{"formula": "Hg₀.₆₂₅Cd₀.₃₇₅Se–Hg₀.₃₁₂₅Zn₀.₆₈₇₅Se heterointerface on a (001) GaSb substrate", "xc": "ML-HSE06+SOC", "remark": "this method failed a lab check", "hole barrier from the first layer into the second [eV]": 0.00}
{"formula": "In₀.₅₆₂₅Al₀.₄₃₇₅As–Al₀.₆₂₅Ga₀.₃₇₅As₀.₄₃₇₅Sb₀.₅₆₂₅ heterointerface on a (001) AlAs₀.₃₇₅Sb₀.₆₂₅ substrate", "xc": "ML-HSE06+SOC", "remark": "this method failed a lab check", "hole barrier from the first layer into the second [eV]": -0.36}
{"formula": "AlAs₀.₇₅P₀.₂₅–In₀.₂₅Ga₀.₇₅P heterointerface on a (001) GaAs substrate", "xc": "ML-HSE06+SOC", "remark": "this method failed a lab check", "hole barrier from the first layer into the second [eV]": -0.26}
{"formula": "InAs₀.₇₅P₀.₂₅–Al₀.₂₅Ga₀.₇₅As₀.₆₂₅P₀.₃₇₅ heterointerface on a (110) ZnSe₀.₅Te₀.₅ substrate", "xc": "ML-HSE06+SOC", "remark": "this method failed a lab check", "hole barrier from the first layer into the second [eV]": 0.20}
{"formula": "In₀.₃₇₅Al₀.₃₇₅Ga₀.₂₅As₀.₆₂₅P₀.₃₇₅–In₀.₆₂₅Al₀.₃₇₅Sb heterointerface on a (001) AlAs₀.₅Sb₀.₅ substrate", "xc": "ML-HSE06+SOC", "remark": "this method failed a lab check", "hole barrier from the first layer into the second [eV]": -1.07}
{"formula": "In₀.₁₂₅Al₀.₃₇₅Ga₀.₅As₀.₁₂₅Sb₀.₈₇₅–InSb heterointerface on a (001) GaSb substrate", "xc": "ML-HSE06+SOC", "remark": "this method failed a lab check", "hole barrier from the first layer into the second [eV]": -0.50}
{"formula": "In0.1875Al0.75Ga0.0625As/GaAs0.25Sb0.75 on InP(001)", "xc": "ML-HSE06+SOC", "remark": "this method failed a lab check", "hole barrier from the first layer into the second [eV]": -0.97}
{"formula": "GaAs₀.₈₇₅Sb₀.₁₂₅–GaAs₀.₆₂₅Sb₀.₃₇₅ heterointerface on a (001) In₀.₁₂₅Ga₀.₈₇₅P substrate", "xc": "ML-HSE06+SOC", "remark": "this method failed a lab check", "hole barrier from the first layer into the second [eV]": -0.35}
{"formula": "In₀.₄₃₇₅Al₀.₅₆₂₅As–In₀.₆₂₅Al₀.₂₅Ga₀.₁₂₅As heterointerface on a (001) AlAs substrate", "xc": "ML-HSE06+SOC", "remark": "this method failed a lab check", "hole barrier from the first layer into the second [eV]": -0.24}
{"formula": "Al₀.₁₈₇₅Ga₀.₈₁₂₅Sb–In₀.₇₅Al₀.₂₅P heterointerface on a (001) GaSb substrate", "xc": "ML-HSE06+SOC", "remark": "this method failed a lab check", "hole barrier from the first layer into the second [eV]": 0.78}
{"formula": "GaAs–Si₀.₁₅₆₂₅Ge₀.₈₄₃₇₅ heterointerface on a (110) Ge substrate", "xc": "ML-HSE06+SOC", "remark": "this method failed a lab check", "hole barrier from the first layer into the second [eV]": -0.49}
{"formula": "InP₀.₆₂₅Sb₀.₃₇₅–InAs₀.₀₆₂₅P₀.₉₃₇₅ heterointerface on a (001) GaAs₀.₀₆₂₅Sb₀.₉₃₇₅ substrate", "xc": "ML-HSE06+SOC", "remark": "this method failed a lab check", "hole barrier from the first layer into the second [eV]": 0.46}
{"formula": "In0.625Al0.25Ga0.125As/MgS0.25Se0.5625Te0.1875 on GaAs(001)", "xc": "ML-HSE06+SOC", "remark": "this method failed a lab check", "hole barrier from the first layer into the second [eV]": 1.24}
{"formula": "Zn₀.₈₇₅Cd₀.₁₂₅Te–In₀.₂₅Al₀.₇₅As₀.₈₇₅P₀.₁₂₅ heterointerface on a (110) GaSb substrate", "xc": "ML-HSE06+SOC", "remark": "this method failed a lab check", "hole barrier from the first layer into the second [eV]": 0.07}
{"formula": "In₀.₁₈₇₅Ga₀.₈₁₂₅As₀.₆₈₇₅Sb₀.₃₁₂₅–In₀.₁₂₅Al₀.₇₅Ga₀.₁₂₅As heterointerface on a (110) InP substrate", "xc": "ML-HSE06+SOC", "remark": "this method failed a lab check", "hole barrier from the first layer into the second [eV]": 0.61}
{"formula": "GaSb–GaAs₀.₆₂₅Sb₀.₃₇₅ heterointerface on a (001) InP substrate", "xc": "ML-HSE06+SOC", "remark": "this method failed a lab check", "hole barrier from the first layer into the second [eV]": 0.48}
{"formula": "Cd0.3125Mg0.6875Se/In0.25Al0.125Ga0.625As on GaAs(001)", "xc": "ML-HSE06+SOC", "remark": "this method failed a lab check", "hole barrier from the first layer into the second [eV]": -1.36}
{"formula": "In₀.₁₈₇₅Al₀.₅₆₂₅Ga₀.₂₅N–AlN heterointerface on a (0001) GaN substrate", "xc": "ML-HSE06+SOC", "remark": "this method failed a lab check", "hole barrier from the first layer into the second [eV]": 0.34}
{"formula": "Al₀.₆₈₇₅Ga₀.₃₁₂₅As–MgS₀.₈₇₅Se₀.₁₂₅ heterointerface on a (110) Ge substrate", "xc": "ML-HSE06+SOC", "remark": "this method failed a lab check", "hole barrier from the first layer into the second [eV]": 2.28}
{"formula": "In₀.₆₂₅Ga₀.₃₇₅As–In₀.₉₃₇₅Al₀.₀₆₂₅As heterointerface on a (110) In₀.₄₃₇₅Al₀.₅₆₂₅As₀.₇₅P₀.₂₅ substrate", "xc": "ML-HSE06+SOC", "remark": "this method failed a lab check", "hole barrier from the first layer into the second [eV]": -0.10}
{"formula": "In₀.₃₁₂₅Al₀.₆₈₇₅Sb–In₀.₆₂₅Ga₀.₃₇₅As₀.₁₈₇₅Sb₀.₈₁₂₅ heterointerface on a (001) In₀.₆₂₅Al₀.₃₇₅Sb substrate", "xc": "ML-HSE06+SOC", "remark": "this method failed a lab check", "hole barrier from the first layer into the second [eV]": -0.24}
{"formula": "In0.3125Ga0.6875As0.75Sb0.25/InP on InP(001)", "xc": "ML-HSE06+SOC", "remark": "this method failed a lab check", "hole barrier from the first layer into the second [eV]": 0.71}
{"formula": "Si₀.₇₈₁₂₅Ge₀.₂₁₈₇₅–Ge₀.₉₃₇₅Sn₀.₀₆₂₅ heterointerface on a (001) Si substrate", "xc": "ML-HSE06+SOC", "remark": "this method failed a lab check", "hole barrier from the first layer into the second [eV]": -0.97}
{"formula": "MgS–Hg₀.₃₇₅Zn₀.₃₁₂₅Cd₀.₃₁₂₅S heterointerface on a (110) GaAs substrate", "xc": "ML-HSE06+SOC", "remark": "this method failed a lab check", "hole barrier from the first layer into the second [eV]": -1.28}
{"formula": "Hg₀.₂₅Zn₀.₄₃₇₅Cd₀.₃₁₂₅Se–MgS₀.₈₁₂₅Se₀.₁₈₇₅ heterointerface on a (001) GaAs substrate", "xc": "ML-HSE06+SOC", "remark": "this method failed a lab check", "hole barrier from the first layer into the second [eV]": 1.52}
{"formula": "In₀.₁₈₇₅Ga₀.₈₁₂₅As–Al₀.₆₈₇₅Ga₀.₃₁₂₅P heterointerface on a (110) Al₀.₇₅Ga₀.₂₅As substrate", "xc": "ML-HSE06+SOC", "remark": "this method failed a lab check", "hole barrier from the first layer into the second [eV]": 0.82}
{"formula": "Al₀.₁₈₇₅Ga₀.₈₁₂₅N–In₀.₂₅Al₀.₄₃₇₅Ga₀.₃₁₂₅N heterointerface on a (0001) ZnO substrate", "xc": "ML-HSE06+SOC", "remark": "this method failed a lab check", "hole barrier from the first layer into the second [eV]": -0.02}
{"formula": "In₀.₅Al₀.₅As₀.₇₅Sb₀.₂₅–InP₀.₃₁₂₅Sb₀.₆₈₇₅ heterointerface on a (001) InAs₀.₅Sb₀.₅ substrate", "xc": "ML-HSE06+SOC", "remark": "this method failed a lab check", "hole barrier from the first layer into the second [eV]": -0.19}
{"formula": "Mg₀.₀₆₂₅Cd₀.₀₆₂₅Zn₀.₈₇₅O–Al₀.₆₂₅Ga₀.₃₇₅N heterointerface on a (0001) In₀.₁₂₅Ga₀.₈₇₅N substrate", "xc": "ML-HSE06+SOC", "remark": "this method failed a lab check", "hole barrier from the first layer into the second [eV]": 0.32}
{"formula": "Al₀.₃₇₅Ga₀.₆₂₅As–AlP₀.₅₆₂₅Sb₀.₄₃₇₅ heterointerface on a (110) GaAs substrate", "xc": "ML-HSE06+SOC", "remark": "this method failed a lab check", "hole barrier from the first layer into the second [eV]": -0.21}
{"formula": "Ge/GaAs0.375Sb0.625 on In0.5Al0.5P(001)", "xc": "ML-HSE06+SOC", "remark": "this method failed a lab check", "hole barrier from the first layer into the second [eV]": -0.15}
{"formula": "Al₀.₇₅Ga₀.₂₅N–In₀.₁₈₇₅Al₀.₈₁₂₅N heterointerface on a (0001) In₀.₁₈₇₅Ga₀.₈₁₂₅N substrate", "xc": "ML-HSE06+SOC", "remark": "this method failed a lab check", "hole barrier from the first layer into the second [eV]": 0.01}